Machine-learning estimates, not calculations

hafnon, HfSiO4, In_Si-Ni_i pair / surrogate HSE06 / binding energy (positive if they attract) (In_Si(-1) + Ni_i(+2) → In_Si–Ni_i(+1)) 1.33 eV
zinc-blende GaAs, selenium atom occupying an arsenic site paired with a nitrogen interstitial / surrogate HSE06 / defect-pair binding energy for Se_As(+1) + N_i(0) → Se_As–N_i(+1) 0.13 eV
3C-SiC, Zn at a C site beside Pd at a C site / surrogate HSE06 / binding energy in the neutral charge state 1.8 eV
AlAs, mobile interstitial Ca in charge state +2, zinc-blende / ML-HSE06 / rate-limiting migration barrier 1.55 eV
h-BN [P63/mmc], Mn occupying one B site in the first coordination shell of N on the B sublattice / ML-predicted HSE06 (remark: shallow levels aren't counted) / ε(+2/+1) referenced to the valence band edge 0.64 eV
Y3Al5O12 [Ia-3d], vacancy-mediated S diffusion, garnet, on O's site, paired with a vacancy of O, charge 0 / ML-estimated r2SCAN / diffusion barrier 3.6 eV
zinc-blende SiGe, one Sn atom in place of a host Ge atom and the Ru_Si substitutional defect side by side, an ordered alloy / ML-estimated HSE06 / neutral binding energy 0.25 eV
polar orthorhombic HfO2, nearest-neighbour configuration of Ni at a site normally held by Hf and the Ni interstitial / ML-predicted HSE06 (remark: shallow levels aren't counted) / ε(-3/-4) above the valence band maximum 5.67 eV
wurtzite GaN, La atom occupying a Ga site paired with a Ni_i interstitial / ML-estimated HSE06 / binding energy (positive if they attract) (Fermi level at the valence band's top) 0.11 eV
wurtzite AlN [P63mc], Zr substituting for Al as a nearest neighbour of La on the Al sublattice / ML-HSE06 (remark: shallow levels aren't counted) / ε(+2/+1) − E_V 0.15 eV
wurtzite BeO, substitutional Ca on the Be site next to a single H interstitial / ML-estimated HSE06 (remark: shallow levels aren't counted) / (+1/-1) level measured from the valence band maximum 5.51 eV
ZnTe [F-43m], interstitial Al diffusion, zinc-blende, charge 0 / estimated HSE06 / migration energy 1.02 eV
fluorite CeO2, Be interstitial and an interstitial Mn atom side by side / surrogate HSE06 / complex binding energy for total charge +7 -0.93 eV
germanium, Ta_i with charge 0 / ML-predicted HSE06 / migration barrier 1.88 eV
Al2O3 [R-3c], As hopping via vacancies, corundum, on Al's site, paired with a vacancy of Al, charge -1 / estimated r2SCAN / kinetic barrier to long-range diffusion 2.52 eV
α-quartz SiO2, Ag on Si's site next to interstitial Be / estimated HSE06 / binding energy for E_F pinned at the conduction band's bottom 1.68 eV